# Neural-network predictions

amorphous La0.7Ti0.3O1.41N0.16 on monolayer MoS2
functional: ML-r²SCAN with hybrid band edges
remark: a learned potential made the glass; this method failed a lab check
conduction-band edge of the insulator above that of the semiconductor: 3.17 eV

trigonal Cd2LiCs3H8 (P-3m1)
functional: ML-HSE06
predicted band gap Eg: 4.47 eV

PtAu2 (Immm), Au migration by the vacancy mechanism, path: the easiest
functional: ML-r²SCAN on a learned potential's paths
E_mig: 0.77 eV

interface of β-Al1.5Ga0.5O3 with β-Al1.5In0.5O3, coherently strained to (−201)-oriented β-Ga2O3
functional: an ML model of a dielectric-dependent hybrid + SOC
remark: this method failed a lab check
conduction-band edge of the second layer above that of the first layer: -0.21 eV

Cr3Al (Pm-3n), (100) surface
functional: ML-RPBE
C adsorption energy (RPBE): 1.33 eV

cubic V4Ti2CN4 (110) (I-43m)
functional: ML-r2SCAN
electron work function: 3.42 eV

triclinic Bi13ZnO16F11 (P1)
functional: ML-HSE06
predicted band gap Eg: 2.17 eV

a-Al42.6Y1.8O34N21.7
functional: ML-r²SCAN with HSE06's shift
remark: a learned potential made the glass; this method failed a lab check
predicted band gap energy by the Tauc method: 4.39 eV

MgSc4VSi7B4 (P6/mmm)
functional: ML-r2SCAN
bulk modulus B: 136 GPa

tetragonal Mo2BiYLaN7 (I4/m)
functional: ML-r2SCAN
rigidity modulus: 43.1 GPa

monoclinic Sn2O3 (010) (Cm)
functional: ML-r²SCAN+rVV10
E_vac − E_VBM: 5.58 eV

rhombohedral HfZnN2 (R-3m)
functional: ML-r²SCAN, quasi-harmonic to first order
mean linear thermal expansion coefficient at 300 K from r2SCAN: 9.6 ppm/K

rhombohedral LuLiTe2 (R-3m)
functional: ML-r2SCAN
bulk modulus B: 34.8 GPa

a-B-Ba-Na-O (cation ratio B:Ba:Na = 43:32:25)
functional: ML-r²SCAN+rVV10
remark: a learned potential made the glass
per-atom formation energy: -2.74 eV/atom

a-IGZO (Ga:In:Zn = 53:27:20)
functional: ML-r²SCAN+rVV10
remark: a learned potential made the glass
gravimetric density: 5.78 g/cm^3

orthorhombic NiZn3Ti2Y6C3 (120) (Pbcm)
functional: ML-r²SCAN+D4
electron work function: 3.15 eV

FeSb2O6Te (C2/c)
functional: ML-r²SCAN+U
formation energy per atom: -1.36 eV/atom

amorphous S20P9Se71
functional: ML-r²SCAN+rVV10
remark: a learned potential made the glass
elastic modulus: 11.4 GPa

Si0.5625Ge0.4375/Ge0.875Sn0.125 on Zn0.25Mg0.75S(110)
functional: ML-HSE06 + SOC
remark: this method failed a lab check
conduction-band edge of the second layer above that of the first layer: -0.16 eV

YScO3(100)/Ag2BaS2(0001) stack, fit 2
functional: ML-r²SCAN+rVV10 with HSE06 band edges
valence-band edge of the film above that of the substrate: -1.64 eV

RuSi–Al2O3 interface
functional: ML-r2SCAN
remark: a learned potential made the glass
unrelaxed work of separation: 1.12 J/m²

interface of ZnS with MgS, coherently strained to (001)-oriented In0.0625Al0.9375P
functional: ML-HSE06 + SOC
remark: this method failed a lab check
conduction-band edge of the second layer above that of the first layer: 0.34 eV

Pm-3m CuAu3(110) on Fm-3m K2S(111)
functional: ML-r²SCAN+rVV10 with HSE06 band edges
remark: this method failed a lab check
electron barrier height: 0.98 eV

Zr5Al13CuGe4 (P4/mmm), (001) surface
functional: ML-r2SCAN
electron work function: 4.39 eV

cubic Tc2NbZr (110) (Fm-3m)
functional: ML-r2SCAN
surface energy γ: 2.62 J/m²

tetragonal Ir5Nb4Sb5 (I-4)
functional: ML-r2SCAN
total (electronic + ionic) dielectric constant: 25.5

tetragonal SnIrRhZn (I-4m2)
functional: ML-r2SCAN
rigidity modulus: 77 GPa

tetragonal Au3MoZr4 (P4/mmm)
functional: ML-r2SCAN
formation energy per atom: -0.43 eV/atom

tetragonal Hf3AlSi2Se3 (P-4m2)
functional: ML-r2SCAN
predicted band gap Eg: 0.00 eV

monoclinic B4H5N9In (P21/c), H vacancy defect (Vac_H)
functional: ML-HSE06
remark: further charges may be stable
ε(1+/0) − Ev: 1.59 eV

CsRbK2I4 (P2/m)
functional: ML-r²SCAN+rVV10
CBM effective mass: 0.36 m_e

tetragonal Li5Pd4 (103) (I4/mmm)
functional: ML-RPBE
ΔE_ads(OOH) at the RPBE level: 2.29 eV